Estimates, from a fitted model

For each compound: ML-estimated lattice parameter [Angstrom]; ML-estimated ΔH_f [eV/atom]; ML-estimated shear modulus [GPa]; ML-estimated Debye temperature Θ_D [kelvin]; ML-estimated average atomic volume [Å³]
trigonal Ir<sub>4</sub>Zr [P3<sub>1</sub>12, #151] | 5.233 -0.61 170 360 15.42
cubic C<sub>3</sub>MnMoTi [Fm-3m, #225] | 4.034 -0.41 164 725 9.85
TiFeSbO [F-43m] | 4.255 -1.3 45.2 305 15.35
cubic Co<sub>1.8</sub>Cr<sub>0.2</sub>FeGe [Fm-3m, #225] | 6.025 -0.21 76 415 11.83
cubic Br<sub>2</sub>GaZr [Fm-3m, #225] | 4.963 -1.3 19.6 211 24.7
tetragonal gadolinium ditelluride (GdTe<sub>2</sub>) [I4/mmm, #139] | 4.334 -1.3 27.8 200 29.4
cubic Sr<sub>0.94</sub>Os<sub>4</sub>Sn<sub>1.208</sub>Sb<sub>10.872</sub> [Im-3, #204] | 9.24 -0.21 55 261 23.7
Nd2Si2.5Al1.96O2.04N3.5 [P-421m] | 6.148 -1.9 82 516 13.69
tetragonal CoHf<sub>3</sub> [I4/mcm, #140] | 8.29 -0.27 43.4 226 19.24
tetragonal Ir<sub>0.6</sub>Co<sub>0.4</sub>O<sub>2</sub> [P4<sub>2</sub>/mnm, #136] | 4.483 -1.0 82 459 10.35
tetragonal Fe<sub>3</sub>Nd<sub>2</sub>Sb<sub>5</sub> [P4/mnc, #128] | 5.978 -0.56 41.5 262 21.8
CsLiMnS2 [I4/mmm] | 4.523 -1.4 17.8 242 24.2
CoBi6Se2 [P-62m] | 6.71 -0.12 18.8 142 28.2
cubic Li<sub>4.9</sub>PS<sub>4</sub>O<sub>1.25</sub>Cl<sub>2.1</sub> [F-43m, #216] | 9.56 -1.5 14.0 316 18.44
tetragonal CeNi<sub>9</sub>Tl<sub>2</sub> [P4/mbm, #127] | 6.148 -0.14 55 289 13.85
PrSn12 [I4/mmm] | 8.12 -0.21 18.8 181 27.4
cubic LuSi<sub>3</sub> [Pm-3m, #221] | 4.260 -0.33 49.2 368 16.49
cubic GaIr<sub>2</sub> [Fm-3m, #225] | 5.259 -0.24 82 271 14.36
cubic In<sub>2</sub>Ir [Fm-3m, #225] | 6.61 -0.27 44.6 232 20.4
cubic GdRh<sub>3</sub>C<sub>0.14</sub>B<sub>0.86</sub> [Pm-3m, #221] | 4.174 -0.71 70 319 14.50
Mo3C9Pb22 [P-3] | 7.75 0.50 15.5 123 23.6
hexagonal AlMgSm<sub>2</sub> [P6<sub>3</sub>/mmc, #194] | 6.065 -0.32 26.4 239 26.6
cubic Cr<sub>17</sub>S<sub>15</sub> [Pm-3m, #221] | 3.803 -0.8 40.2 371 14.94
cubic F<sub>6</sub>LiMoRb<sub>2</sub> [Fm-3m, #225] | 7.28 -3.0 23.4 319 14.81
tetragonal barium aluminum tantalate (Ba<sub>2</sub>AlTaO<sub>6</sub>) [I4/m, #87] | 7.70 -3.4 98 477 12.80
tetragonal KNaS<sub>2</sub>Zn [I4/mmm, #139] | 4.382 -1.3 17.0 286 23.1
tetragonal Bi<sub>2</sub>EuFe [I4/mmm, #139] | 4.338 -0.42 24.6 161 26.8
rhombohedral CSrTe<sub>2</sub> [R-3m, #166] | 6.019 -0.58 14.5 169 29.7
cubic AgSn<sub>0.6</sub>Bi<sub>0.4</sub>Se<sub>2</sub> [Fm-3m, #225] | 6.108 -0.30 17.4 167 24.8
tetragonal Cr<sub>2</sub>Mn<sub>3</sub>O<sub>2</sub>Sr<sub>2</sub> [I4/mmm, #139] | 4.053 -1.2 50.0 328 16.25
cubic MgTa<sub>3</sub> [Pm-3m, #221] | 4.273 0.07 57 223 18.48
tetragonal Ga<sub>5</sub>Sb<sub>3</sub> [I4/mcm, #140] | 8.63 -0.12 26.2 229 23.3